Estimated by a model fitted to DFT

* monoclinic zirconium dioxide [No. 14], migration of the C interstitial, neutral: ML-estimated r²SCAN migration barrier 2.11 eV
* fluorite-type calcium fluoride [No. 225], migration of the Ta interstitial, +1 charge state: estimated r²SCAN migration barrier 1.95 eV
* 4H-silicon carbide [No. 186], migration of the P interstitial, +1 charge state: ML-estimated r²SCAN migration barrier 1.61 eV
* orthorhombic disilicon dinitride oxide [No. 36], diffusion of N-site Te via N vacancies, +2 charge state: surrogate HSE migration barrier 4.71 eV
* hexagonal lanthana [No. 164], migration of the Ag interstitial, +2 charge state: ML-predicted r²SCAN migration barrier 1.12 eV
* ZnTe [F-43m], vanadium migration by the interstitial mechanism, zinc-blende, charge +1: estimated r²SCAN migration barrier 0.9 eV
* β-gallium(III) oxide [No. 12], migration of the Te interstitial, +2 charge state: ML-predicted r²SCAN migration barrier 0.68 eV
* zinc-blende ZnSe [No. 216], diffusion of Zn-site Be via Zn vacancies, -2 charge state: ML-r²SCAN migration barrier 1.5 eV
* bixbyite yttria [No. 206], migration of the Pt interstitial, +4 charge state: ML-predicted r²SCAN migration barrier 1.84 eV
* zinc-blende boron arsenide [No. 216], diffusion of B-site C via B vacancies, +2 charge state: surrogate r²SCAN migration barrier 3.52 eV
* ordered ferroelectric HZO [No. 7], migration of the As interstitial, +3 charge state: ML-r²SCAN migration barrier 2.01 eV
* zinc-blende ZnS [No. 216], migration of the Pd interstitial, neutral: estimated HSE migration barrier 0.62 eV
* bixbyite indium(III) oxide [No. 206], diffusion of In-site Ga via In vacancies, -3 charge state: surrogate r²SCAN migration barrier 2.12 eV
* C54 titanium disilicide [No. 70], diffusion of Si-site Re via Si vacancies: ML-r²SCAN migration barrier 1.93 eV
* zircon-type hafnium silicate [No. 141], migration of the Mn interstitial, +3 charge state: ML-HSE migration barrier 0.74 eV
* cuprite copper(I) oxide [No. 224], migration of the Si interstitial, +4 charge state: estimated r²SCAN migration barrier 0.97 eV